Formula, Theory, Remark, Unrelaxed work of adhesion [J m-2]
"crystalline HfMoC2/amorphous HfSiO4, with 2 O/nm² at the interface", ML-DFT-r2SCAN, a learned potential made the glass, 2.39
Sn3Pt/amorphous ZrO2, ML-DFT-r2SCAN, a learned potential made the glass, 0.45